# Estimates from a network trained on simulations (not first-principles results)

ML-r2SCAN+rVV10 run on monoclinic MgCuMnTe3 (magnesium copper manganese telluride) (space group P21/m, no. 11) finished: heat of formation = -0.48 eV per atom
ML-r²SCAN run on tetragonal Y3Ta2O2N5 (space group I4/mmm, no. 139) finished: average electron effective mass = 0.29 m₀